# ML estimates for real and hypothetical materials

When ZrGe2Te5S (Cmc21) is calculated with ML-r²SCAN+rVV10 and r²SCAN, the maximum longitudinal g coefficient is 73 mV m/N.

We ran ML-r2SCAN meta-GGA on ordered In0.75Al0.25P (P-43m) and found that its maximum longitudinal g coefficient is 3 mV m/N.

We ran ML-r2SCAN meta-GGA on ordered Sr0.25Ca0.75HfO3 (Pm) and found that its maximum longitudinal g coefficient is 7 mV m/N.

When BiCuPtS3 (P212121) is calculated with ML-r2SCAN meta-GGA, the maximum longitudinal g coefficient is 8 mV m/N.

When Y11Sb3O24 (P1) is calculated with ML-r2SCAN meta-GGA, the maximum longitudinal g coefficient is 41 mV m/N.

When Na2CdGeS4 (Pmn21) is calculated with ML-r2SCAN meta-GGA, the maximum longitudinal g coefficient is 197 mV m/N.

When HfVSi2O7 (C2) is calculated with ML-r²SCAN+U and HSE06, the maximum longitudinal g coefficient is 23 mV m/N.

We ran ML-r²SCAN+U and HSE06 on RbLu3Co4Se2O14 (I212121) and found that its maximum longitudinal g coefficient is 25 mV m/N.

When Sr2P3O8 (P63) is calculated with ML-r²SCAN+U and HSE06, the maximum longitudinal g coefficient is 94 mV m/N.

When Al2TiO5 (P21) is calculated with ML-r2SCAN meta-GGA, the maximum longitudinal g coefficient is 11 mV m/N.

When ordered MgSb0.125As0.875 (P21) is calculated with ML-r2SCAN meta-GGA, the maximum longitudinal g coefficient is 28 mV m/N.

We ran ML-r2SCAN meta-GGA on Li5WO4N (Cmc21) and found that its maximum longitudinal g coefficient is 49 mV m/N.

When In2Te2S (Cc) is calculated with ML-r²SCAN+rVV10 and r²SCAN, the maximum longitudinal g coefficient is 104 mV m/N.

When Zr2Sb3Te3Mo4O28 (Cc) is calculated with ML-r2SCAN meta-GGA, the maximum longitudinal g coefficient is 84 mV m/N.

We ran ML-r2SCAN meta-GGA on V2Co2GaSb (Fdd2) and found that its maximum longitudinal g coefficient is 39 mV m/N.

When TaOBr3 (P-421m) is calculated with ML-r²SCAN+rVV10 and r²SCAN, the maximum longitudinal g coefficient is 8 mV m/N.

When BeNi6Ag5Bi3F30 (I422) is calculated with ML-r²SCAN and HSE06, the maximum longitudinal g coefficient is 9 mV m/N.

When AgIn3As2Se2 (P-4m2) is calculated with ML-r²SCAN+rVV10 and r²SCAN, the maximum longitudinal g coefficient is 21 mV m/N.

We ran ML-r²SCAN+rVV10 and r²SCAN on ordered Hg0.125Zn0.875Se0.5S0.5 (I-42m) and found that its maximum longitudinal g coefficient is 19 mV m/N.

When ordered MgSn0.5Si0.5P2 (I-4) is calculated with ML-r2SCAN meta-GGA, the maximum longitudinal g coefficient is 23 mV m/N.

We ran ML-r2SCAN meta-GGA on K2Sr3GeS10 (Pmn21) and found that its maximum longitudinal g coefficient is 95 mV m/N.

When CdGeAs2 (I-42d) is calculated with ML-r2SCAN meta-GGA, the maximum longitudinal g coefficient is 4 mV m/N.

When AgIn3P2S2 (R3) is calculated with ML-r²SCAN+rVV10 and r²SCAN, the maximum longitudinal g coefficient is 54 mV m/N.

When Be2Cu2SeSF2 (P4mm) is calculated with ML-r2SCAN meta-GGA, the maximum longitudinal g coefficient is 18 mV m/N.